| crystal | symmetry | system | method | workfunction [eV] |
|---|---|---|---|---|
| Ta7MoSi16 | P222, #16 | (111) surface plane | ML-DFT (r2SCAN) | 4.44 |
| SiGa2 | P6/mmm, #191 | (11-22) surface plane | ML-r2SCAN+rVV10 | 4.32 |